Estimates for ideal, clean interfaces

At the ML-r²SCAN+rVV10 level, P42/mnm TaO2(110) on Fm-3m Cu(110) shows a W_sep of 1.3 J m-2.

According to ML-r²SCAN+rVV10, FeRh(110) deposited on SrMg(110) has a W_sep of 2.3 J m-2.

At the ML-r²SCAN+rVV10 level, Co₂MnGa(110) deposited on LaCuO₃(101̄4) shows a W_sep of 3.4 J m-2.

At the ML-r²SCAN+rVV10 level, Ir(110) deposited on Tm₂O₂S(0001) (remark: this method failed a lab check: work of separation) shows a W_sep of 2.1 J m-2.